ML-vdW-DF3-opt2 predicts that triclinic Zn₂Be₂Zr₃Ge₃Te₁₆ (P1) has an atomic volume of 29.8 Å3/atom.
ML-vdW-DF3-opt2 gives tetragonal YTe₃O (P4/nmm) an atomic volume of 25.2 Å3/atom.